All values below are estimates from a machine-learned model of what the named method would give, not calculations or measurements. Some random noise has been added.

Turning to titanium(0001) on rhombohedral trifluoride-type aluminum fluoride (01-12) with 0.55 ML of Zr trapped beneath the film (remark: not checked against measurements), the ML-estimated r2SCAN meta-GGA relaxed separation energy per unit area amounts to 0.8 J m-2.
In the ML-estimated r2SCAN+rVV10 description of osmium(0001) deposited over 3/4 ML of C on rhenium diboride-type rhenium diboride (11-20) (remark: this method has passed no lab check, and failed one on pairs that react), the work of separation (relaxed, with the impurity staying on whichever surface gives the lower energy) is about 3.95 J m-2.
What does ML-estimated r2SCAN meta-GGA give for the relaxed work of adhesion of the nickel(111)/delafossite-type PtCoO2(01-12) interface after the addition of B at a coverage of 0.38 ML (remark: not checked against measurements)? 2.29 J m-2.
Estimated relaxed separation work for O-terminated delafossite-type PtCoO2(0001) covered first with B at a coverage of 0.71 ML and then with platinum(111) (remark: not checked against measurements) (ML-estimated r2SCAN meta-GGA): 4.0 J m-2.
Density functional theory with ML-estimated r2SCAN+rVV10 puts the relaxed adhesion energy (work per area to split the interface, minimized over which surface keeps the impurity) for the nickel(111)/silicon nitride (0001) (β-silicon nitride type) interface after the addition of S at a coverage of 0.56 ML (remark: this method failed its lab check) at 0.57 J m-2.
The value we adopt for the ML-estimated r2SCAN meta-GGA relaxed separation energy per unit area of Y-terminated aluminium diboride-type yttrium diboride (11-21) covered first with H at a dose of 9.7e14 cm^-2 and then with nickel monoaluminide (110) (remark: not checked against measurements) is 0.7 J m-2.
Note on the platinum(111)/silica(001) (α-cristobalite type) interface with C at 5.6 atoms per nm² (remark: this method failed a lab check: a work of adhesion's change between two substrates): work of adhesion (energy per area to part the interface into relaxed surfaces, leaving the impurity where the energy is lower) with ML-estimated r2SCAN+rVV10 is 2.2 J m-2.
Entry for lead(001) deposited over O at 1.29 monolayer coverage on lithium niobate-type lithium niobate (11-20) (remark: not checked against measurements): ML-estimated r2SCAN meta-GGA relaxed film-substrate work of separation = 0.25 J m-2.
The ML-estimated r2SCAN+rVV10 value of the interfacial work of separation (both surfaces relaxed, impurity retained by the one that binds it more strongly) for a layer of bismuth(0001) on a substrate of Fe2P-type palladium silicide (0001) with B at 1.89 monolayer coverage sandwiched between them (remark: this method has passed no lab check, and failed one on pairs that react) is 0.6 J m-2.
Within the ML-estimated r2SCAN+rVV10 approximation, the relaxed separation energy per unit area for the aluminum(111)/molybdenum disilicide-type molybdenum disilicide (001) stack with an amount of F equivalent to 0.17 ML between the layers (remark: this method has passed no lab check, and failed one on pairs that react) takes the value 1.8 J m-2.
What does ML-estimated r2SCAN meta-GGA give for the work of separation after relaxation of the niobium(110)/rock salt-type magnesium oxide (001) interface after the addition of 8.5e14 C atoms per square centimetre (remark: not checked against measurements)? 0.4 J m-2.
